Machine-learning estimates, not calculations

Formula; Symmetry; System; Theory; Result
silicon; -; Si-site Co with an adjacent Si vacancy in the +1 charge state; surrogate HSE06; diffusion barrier 1.35 eV
bixbyite In2O3; -; W interstitial with charge +4; surrogate r2SCAN; diffusion barrier 1.78 eV
BeO; P63mc; vacancy-mediated La diffusion, wurtzite, on Be's site, paired with a vacancy of Be, charge -1; ML-estimated r2SCAN; kinetic barrier to long-range diffusion 2.64 eV
ZnSe; F-43m; Ta_int in the +4 charge state, zinc-blende; ML-predicted HSE06; kinetic barrier to long-range diffusion 1.61 eV
SiC; -; +3 state of Mo on interstitial sites, 3C; surrogate r2SCAN; migration barrier 2.59 eV
Y3Al5O12; Ia-3d; Fe migration by the interstitial mechanism, garnet, charge +2; estimated HSE06; hopping barrier for long-range diffusion 0.8 eV
zinc-blende InP; -; mobile interstitial Mo in the +1 charge state; ML-estimated r2SCAN; kinetic barrier to long-range diffusion 1.04 eV
bulk 2H-WSe2; -; interstitial Zr carrying total charge 0; surrogate HSE06; kinetic barrier to long-range diffusion 1.75 eV
TiO2; P42/mnm; Mn migration by the interstitial mechanism, rutile, charge +4; ML-predicted r2SCAN; migration barrier 1.12 eV
ZnO; P63mc; Mn interstitial in the 0 charge state, wurtzite; ML-predicted r2SCAN; kinetic barrier to long-range diffusion 0.54 eV
Al2O3; R-3c; W_i with charge +6, corundum; estimated HSE06; rate-limiting migration barrier 4.9 eV
Cu2O; -; interstitially diffusing Sb, q = +5, cuprite; ML-estimated HSE06; kinetic barrier to long-range diffusion 1.65 eV